Formula; Space group; Case; Functional; Result
CaRh4Ga6; P-6m2; -; ML-DFT (r2SCAN); least unscreened plasma energy over polarisations 3.30 eV
SrCuNi(PO4)2; P-1, no. 2; at 300 kelvin; ML-r2SCAN+U; isochoric heat capacity 2.42 MJ/(m³ K)
ordered Mg0.8Zn0.2Pd; P4/mmm, no. 123; -; ML-DFT (r2SCAN); width of hyperbolic range 0.000 eV
Sc6ZnP2; P-62m, no. 189; -; ML-DFT (r2SCAN); interband ε2 (1.25 eV) 21.6
Ba3RaIn2H6O10; P21, no. 4; -; ML-r2SCAN + spin-orbit coupling; conduction spin splitting 0.0 meV
Sc5GeTe5; C2/m, no. 12; -; ML-r2SCAN+rVV10; reflectance (550 nm) 36.7 %
CsLiCeBr6; P-31c, no. 163; -; ML-r2SCAN+rVV10 shifted to the HSE06 gap; direct absorption at 589 nm 0.0 per μm
Zr8Ni3Ag; P4/mmm; -; ML-DFT (r2SCAN); elastic constant (C33) 152 GPa
C7H4O3Pb; P21/c, no. 14; -; ML-r2SCAN+rVV10; predicted gap slope with log volume 1.73 eV
CuGe2; P-3m1, no. 164; -; ML-r2SCAN+rVV10; interband ε2 (5 eV) 6.61
SrSe2; Pa-3, no. 205; -; ML-r2SCAN+rVV10; predicted gap slope with log volume 0.31 eV
SrMg2As2; P-3m1; -; ML-r2SCAN shifted to the HSE06 gap; efficiency of an ideal solar cell 0.5 μm thick by direct absorption 11.0 %